Output of a DFT surrogate for known or invented materials

With ML-r2SCAN, we obtain for ZnAl2SnP4 in I-42m a static ε_r of 10.9.

With ML-HSE06, we obtain for CaY2O4 in P2/m a static ε_r of 16.8.

Calculations on TbPm₇Zn₄S₁₆ in No. 8 with ML-r2SCAN yield a static ε_r of 16.4.

With ML-r2SCAN and r2SCAN+rVV10, we obtain for K19Rb5Sb2Cl30 in C2/m a static ε_r of 6.18.

Calculations on Au₂ZnSiSe₄ in No. 82 with ML-r2SCAN yield a static ε_r of 14.5.

Calculations on La₅As₂CBrO₁₂ in No. 1 with ML-r2SCAN yield a static ε_r of 16.1.

With ML-r2SCAN, we obtain for SrZn(SO₃)₂ in No. 14 a static ε_r of 7.3.

With ML-r2SCAN, we obtain for Sr₃AlO₄I in No. 140 a static ε_r of 14.6.

Calculations on K₂Mg₂Be₂Si₃O₁₁ in No. 74 with ML-r2SCAN yield a static ε_r of 7.1.

Calculations on HoCuO₂ in No. 14 with ML-r2SCANh yield a static ε_r of 13.0.

With ML-r2SCAN and PBEsol+U, we obtain for Ba₆La₂Y₂In₄O₁₉ in No. 44 a static ε_r of 26.5.

With ML-r2SCAN, we obtain for MgZn₂SeO₆ in No. 15 a static ε_r of 10.2.

Calculations on KEuO₂ in No. 166 with ML-PBEsol+U yield a static ε_r of 15.1.

With ML-r2SCAN, we obtain for BaCaMo₂O₈ in No. 119 a static ε_r of 8.8.

Calculations on Mg4P2O in I4/mmm with ML-r2SCAN yield a static ε_r of 29.3.

With ML-r2SCAN, we obtain for Ba₈Na₂Sr₃Sc₆N₁₄ in No. 14 a static ε_r of 23.1.

Calculations on Cd₁₀Se₃S₂O₅ in No. 122 with ML-r2SCAN yield a static ε_r of 11.7.

Calculations on KLuZnF₆ in No. 62 with ML-PBE0 yield a static ε_r of 8.1.

With ML-r2SCAN, we obtain for Ra₂MgF₆ in No. 139 a static ε_r of 11.2.

Calculations on B₂P₂O₇F₂ in No. 143 with ML-r2SCAN yield a static ε_r of 4.29.

With ML-r2SCAN and HSE06, we obtain for Gd₅S₂NO₄ in No. 59 a static ε_r of 18.3.

With ML-r2SCAN, we obtain for BeGeO₃ in No. 185 a static ε_r of 9.3.

Calculations on Rb₅MnZrPO₅F₆ in No. 75 with ML-PBEsol+U yield a static ε_r of 11.6.

Calculations on KNaTiF₆ in No. 62 with ML-r2SCAN and HSE06 yield a static ε_r of 6.8.